Estimates for ideal, clean interfaces

Compound & Theory & Remark & Work of separation [J m-2] \\
\hline
I4$_1$/amd TiO$_2$(101)/Pca2$_1$ HfO$_2$(210) & ML-estimated r²SCAN+rVV10 & - & 1.5 \\
P41212 Ti5Si4(001) on I41/amd WB(001) & ML-estimated r²SCAN+rVV10 & - & 4 \\
Im-3m W(100) on Fm-3m LaMg3(111) & ML-estimated r²SCAN+rVV10 & - & 3.3 \\
Pnma ZrPtGe(001)/Fm$\bar{3}$m PaAs(100) & ML-estimated r²SCAN+rVV10 & - & 2.6 \\
P21/c LaTaO4(001) on Pnnm FeAs2(010) & ML-estimated r²SCAN+rVV10 & - & 0.5 \\
Im-3m Nb(100) on Fm-3m YB12(100) & ML-estimated r²SCAN+rVV10 & - & 5 \\
I4/mcm CuAl$_2$(101)/Fm$\bar{3}$m TiC(100) & ML-estimated r²SCAN+rVV10 & - & 2.4 \\
Immm K2PtS2(011) on R-3m RbLuO2(10-14) & ML-estimated r²SCAN+rVV10 & - & 0.5 \\
Nb(110) on WSi-ended W5Si3(110) (W5Si3 structure) & ML-estimated r²SCAN+rVV10 & this method has passed no lab check, and failed one on pairs that react & 4.8 \\
V-terminated VB$_2$(0001)–Ca(001) interface & ML-estimated r²SCAN+rVV10 & this method has passed no lab check, and failed one on pairs that react & 1.9 \\
P6$_3$/mmc V$_2$AlC(0001)/P4/mmm NbIr(100) & ML-estimated r²SCAN+rVV10 & - & 5.6 \\
P63/mmc Os(10-10) on Pm-3m TbMg(100) & ML-estimated r²SCAN+rVV10 & - & 4 \\
R$\bar{3}$m B$_{13}$C$_2$(0001)/Pm$\bar{3}$m PrCd(110) & ML-estimated r²SCAN+rVV10 & - & 3 \\
Ia$\bar{3}$ Mg$_3$P$_2$(100)/P4/nmm BiOI(001) & ML-estimated r²SCAN+rVV10 & - & 0.3 \\
Fm-3m Cu(100) on Pnma PdSi(011) & ML-estimated r²SCAN+rVV10 & - & 2.8 \\
I4/mcm RbN$_3$(112)/I4/mcm SrS$_2$(112) & ML-estimated r²SCAN+rVV10 & - & 0.9 \\